About these data: all values are estimated by a machine-learned model of the named method and are neither calculated nor measured. Some random noise has been added.

System: amorphous ScTaO4 on Si(001) with an extra Au atom between lattice sites at the interface (remark: an idealized interface; a learned potential made the glass); functional: ML-predicted r2SCAN; segregation energy (final minus initial energy as the dopant leaves the semiconductor interior for the best interface site): about -0.5 eV.
The value we adopt for the ML-predicted HSE06 pair binding strength (energy by which the neutral pair lies below its separate neutral constituents) of one In atom in place of a host Ge atom next to the Cr-on-Si substitution in SiGe is -0.1 eV.
If you need the neutral binding energy (referenced to the two isolated neutral defects, positive if pairing is favoured) for one Ag atom in place of a host Ti atom as a nearest neighbour of an extra Sc atom between lattice sites in anatase TiO2, ML-predicted HSE06 gives about 5.6 eV.
With the ML-predicted r2SCAN functional, the relaxed interfacial work of separation for Ag(001) bonded to WSi2(001) (molybdenum disilicide structure) with N impurities at 2.2e14 cm⁻² in between (remark: not checked against measurements) works out to 1.8 J/m2.
Evaluating the segregation energy (minimum dopant energy over interface sites minus its energy within the semiconductor) for the Co_i defect in the interfacial region of Pd2Ga/Si(110) (remark: an idealized interface) with ML-predicted r2SCAN gives -2.02 eV.
The entry for the Ni(111)-on-rock salt-type VN(110) interface carrying B at 0.17 monolayer coverage (remark: not checked against measurements) records the ML-predicted r2SCAN work of separation after relaxation as 3.29 J/m².
For the first-neighbour pair formed by one P atom in place of a host O atom and S at a site normally held by O in SiO2 (P3221), we find the ML-predicted HSE06 binding energy (cost of moving the two defects far apart, all species neutral) to be -0.1 eV.
Next is ZrSiO4(101) (zircon structure) covered first with 1.7e14 H atoms per square centimetre and then with Ni(111) (remark: not checked against measurements), where ML-predicted r2SCAN puts the relaxed interfacial work of separation at 0.90 J/m2.
ML-predicted r2SCAN segregation energy (energy change on moving the dopant from inside the semiconductor to its most stable interface site) for a single Cu interstitial at the interface between RhGe and Si(001) (remark: an idealized interface): -1.5 eV.
[ML-predicted r2SCAN] The segregation energy per atom (most stable interface position minus a position inside the semiconductor) for an interface between LaGe (relaxed from COD 7222537) and Si(110) containing an extra vanadium atom between lattice sites (remark: an idealized interface) is -2.58 eV.
This section concerns Cr substituting for Si next to As occupying one Si site in silicon, whose binding energy (drop in energy from two distant neutral defects to one neutral pair) in ML-predicted HSE06 is about 1.70 eV.
Note that the ML-predicted r2SCAN+rVV10 work of separation after relaxation for B-ended ScB2(11-21) (aluminium diboride structure) covered first with an amount of Si equivalent to 0.40 ML and then with Ru(0001) (remark: this method has passed no lab check, and failed one on pairs that react) is about 3.8 J/m2.
Within ML-predicted r2SCAN, the segregation energy (minimum dopant energy over interface sites minus its energy within the semiconductor) for the Ga_Si substitutional defect in the interfacial region of SrGe/Si(110) (remark: an idealized interface) comes to -0.75 eV.
Method: ML-predicted r2SCAN; property: segregation energy (negative when the best interface site is more stable than a site inside the semiconductor); structure: Te substituting for Ge placed at the Hf5Si3 (Mn5Si3 type)-on-Ge(001) interface (remark: an idealized interface); value: -2.53 eV.
We consider TiO2-ended BaTiO3(001) (cubic perovskite structure) covered first with H impurities at 1.3e15 cm⁻² and then with Nb(110) (remark: not checked against measurements), for which the ML-predicted r2SCAN relaxed work of separation (cost per unit area of detaching the film, with the impurity on the more favourable face) is 1.8 J/m2.
The ML-predicted r2SCAN+rVV10 data give the interfacial work of separation for the Pb(111)/RuB2(110) (ruthenium diboride structure) interface after the addition of B at a coverage of 1/2 ML (remark: this method has passed no lab check, and failed one on pairs that react) as 1.52 J/m2.
Evaluating the segregation energy for one Co atom in an interstitial position at the junction of NiGa and SiGe(001) (remark: an idealized interface) with ML-predicted r2SCAN gives -1.6 eV.
Checked the ML-predicted HSE06 pair binding energy (energy of the isolated neutral defects minus that of the neutral pair) for the Co_Ge substitutional defect directly beside a single B interstitial in SiGe and got 3.3 eV.
